At the ML-r2SCAN meta-GGA level, tetragonal sodium tetrasulfide (NaS2) (I-42d) (at 300 kelvin) shows a κ-weighted median phonon speed of 1.84 km/s.
At the ML-r2SCAN meta-GGA level, monoclinic Bi3Ga4InLa8O24 (Cc) (at 300 kelvin) shows a κ-weighted median phonon speed of 2.43 km/s.
According to ML-r2SCAN meta-GGA, cubic Hg3Zn2Be3S8 (P-43m) (at 300 kelvin) has a κ-weighted median phonon speed of 1.86 km/s.
At the ML-r2SCAN+rVV10 level, triclinic Bi2Ba4Te5Se5 (P-1) (at 300 kelvin) shows a κ-weighted median phonon speed of 1.36 km/s.
At the ML-r2SCAN+U level, trigonal MnSi2B2O8 (P-3) (at 300 kelvin) shows a κ-weighted median phonon speed of 4.13 km/s.
At the ML-r2SCAN+U level, trigonal PtMnSiO6 (P-31c) (at 300 kelvin) shows a κ-weighted median phonon speed of 3.92 km/s.
At the ML-r2SCAN+rVV10 level, monoclinic Ag5CuLaBaS6 (C2/m) (at 300 kelvin) shows a κ-weighted median phonon speed of 1.56 km/s.
According to ML-r2SCAN+rVV10, rhombohedral yttrium chloride (YCl3) (R-3) (at 300 kelvin) has a κ-weighted median phonon speed of 1.65 km/s.